Predictions of a model fitted to DFT for known or invented materials (not first-principles results)

ML-DFT-r2SCAN run on BaHf4(PO4)6 [R-3] finished: hole mass = 18.7 m_e
ML-PBE0 run on Sr7CaBrO4F7 [P-1] finished: static permittivity = 8.9
ML-DD-RSH-CAM run on PtS2 [R-3m], N incorporated on the S sublattice (remark: further charges may be stable) finished: transition level above valence band (0/-1) = 1.52 eV
ML-r2SCAN+rVV10 run on amorphous Hf84La16 oxynitride with 17% N (remark: a learned potential made the glass) finished: density = 9.07 g/cm³
ML-GW (G₀W₀@HSE06) run on K4Ba3Li2Be12O18 [P21/m] finished: estimated band gap = 7.22 eV
ML-DFT-HSE06 run on Cs2PtSe2 [Cmc21], native Pt interstitial (remark: further charges may be stable) finished: transition level above valence band (+1/0) = 0.43 eV
ML-r2SCAN with HSE06 band edges run on YCuO2 [R-3m], interstitial H (remark: further charges may be stable) finished: transition level above valence band (+1/0) = 1.55 eV
ML-DFT-r2SCAN run on Ni2TiGa [Fm-3m], Ga and Ni on each other's sites, charge: 0 finished: energy to exchange two nearby atoms = 1.44 eV
ML-DFT-PBEsol run on La4U4Te3Se3 [P-3] finished: estimated band gap = 0.00 eV
ML-DFT-r2SCAN run on RaCa3Cr2O10 [I4/mmm], (114) surface, from the bulk band edges finished: ionization energy = 6.04 eV
ML-r2SCAN and r2SCAN+rVV10 run on Ca3AsBr3 [Pm-3m] finished: electronic permittivity = 4.37
ML-DFT-HSE06 run on CaHfN2(110) slab [I41/amd], from the bulk band edges finished: ionization energy = 3.74 eV
an ML model of the study of adsorption in HSE06+D4 (starting from r2SCAN's structures) run on CaAu3Si3(121) slab [Pmmn] finished: adsorption energy of H by HSE06+D4 = -0.55 eV
ML-r2SCAN+rVV10 run on melt-quenched amorphous Ga0.85In0.15O1.5 (remark: a learned potential made the glass) finished: Young's modulus = 118 GPa
ML-DFT-r2SCAN run on Cu4AuBi(210) slab [F-43m] finished: work function = 4.37 eV
ML-DFT-r2SCAN run on Ru [P63/mmc], dilute Ba solute finished: heat of solution from its element = 6.11 eV